Surrogate-model predictions

We ran ML-predicted HSE06 on F on O's site next to interstitial Cr in α-quartz SiO2 (space group P3221) and found that its binding energy (positive if they attract) (F_O(+1) + Cr_i(+1) → F_O–Cr_i(+2)) is -0.92 eV.
We ran surrogate HSE06 on the Be–Re complex ($\mathrm{Be_{Sr}}$–$\mathrm{Re_{Sr}}$) in antiferrodistortive SrTiO$_3$ and found that its binding energy (positive if they attract) (Fermi level at the host's own trapped hole's level) is 0.28 eV.
We ran ML-estimated HSE06 on the Y–C complex ($\mathrm{Y_{Ca}}$–$\mathrm{C_{i}}$) in α-CaF$_2$ (remark: shallow levels aren't counted) and found that its transition level above valence band (0/-1) is 8.93 eV.
When the Te–vacancy complex ($\mathrm{Te_{O}}$–$\mathrm{V_{Hf}}$) in baddeleyite-type HfO$_2$ is calculated with surrogate HSE06, the binding energy (positive if they attract) (Fermi level at mid-gap) is 4.03 eV.